Formula	Space group	System	Functional	Result
rhombohedral WTe$_2$	R3m	absolute temperature 300 K	ML-r2SCAN+rVV10	phonon thermal conductivity parallel to c 1.70 W/(m K)
Ta5C2	C2/c	-	ML-r²SCAN	bulk modulus 260 GPa